| formula | symmetry | method | remark | result |
|---|---|---|---|---|
| tetragonal Ru2Si3 | P-4c2, #116 | ML-r2SCAN meta-GGA | - | formation energy -0.58 eV per atom |
| orthorhombic Nb2NiSe5 | Cmcm, #63 | ML-r2SCAN meta-GGA | - | resistivity at 300 K 108 μΩ cm |
| a-Al2O3/largely disordered PtTi interface, with 2 O/nm² at the interface | - | ML-r2SCAN meta-GGA | a learned potential made the glass; this method failed a lab check | effective work function 4.13 eV |
| two-layer RuI3 | - | ML-r2SCAN+rVV10 | this method failed a lab check | work of separation 0.249 J/m² |